Estimated by a model fitted to DFT

When a pair made of a hydrogen interstitial defect and a cobalt interstitial defect in wurtzite GaN is calculated with ML-estimated HSE06 (remark: shallow levels aren't counted), the trap level E_t − E_v (+2/+3) is 0.64 eV. We ran ML-HSE06 on Na on Ga's site next to a vacancy of O in β-Ga2O3 (C2/m) (remark: shallow levels aren't counted) and found that its trap level E_t − E_v (+1/+2) is 0.5 eV. We ran ML-predicted HSE06 on a pair made of a vanadium interstitial defect and a nickel interstitial defect in monoclinic HfO₂ (P2₁/c, No. 14) (remark: shallow levels aren't counted) and found that its trap level E_t − E_v (-1/0) is 4.76 eV. When a pair made of lithium at the aluminum position and hafnium at the aluminum position in alpha-Al₂O₃ is calculated with surrogate HSE06 (remark: shallow levels aren't counted), the trap level E_t − E_v (-1/0) is 1.08 eV.